Surrogate-model predictions

* m-hafnium oxide, In–As defect pair (In_Hf–As_O): surrogate HSE06 hybrid DFT E_bind (As_O^7+ + In_Hf^1- ⇌ (As_O–In_Hf)^6+, positive = bound) 2.09 eV
* La2O3 (space group P-3m1), Ni migration by the vacancy mechanism, hexagonal, on La's site, paired with a vacancy of La, charge +4: ML-predicted r2SCAN meta-GGA migration barrier 2.33 eV
* 4H-SiC (space group P63mc), C on Si's site next to Te on Si's site: surrogate HSE06 hybrid DFT E_bind (C_Si^0 + Te_Si^1+ ⇌ (C_Si–Te_Si)^1+, positive = bound) 0.51 eV
* α-Al2O3 (space group R-3c), Fe on Al's site next to Mg on Al's site: surrogate HSE06 hybrid DFT E_bind (Fe_Al^1+ + Mg_Al^0 ⇌ (Fe_Al–Mg_Al)^1+, positive = bound) 0.85 eV
* bixbyite indium oxide (space group No. 206), Be–Hf defect pair (Be_i–Hf_In): estimated HSE06 hybrid DFT E_bind (Hf_In^1+ + Be_i^2+ ⇌ (Hf_In–Be_i)^3+, positive = bound) -0.73 eV
* C-type yttrium oxide, C–Al defect pair (C_i–Al_Y): ML-predicted HSE06 hybrid DFT (remark: shallow levels aren't counted) transition level (2+/4+) above Ev 2.34 eV
* 2H-tungsten disulfide (space group No. 194), P–La defect pair (P_S–La_W): surrogate HSE06 hybrid DFT E_bind (La_W^1+ + P_S^0 ⇌ (La_W–P_S)^1+, positive = bound) 1 eV
* beta-Ga2O3 (space group C2/m), Fe on Ga's site next to interstitial Cu: estimated HSE06 hybrid DFT E_bind (neutral defects, positive = bound) 1.22 eV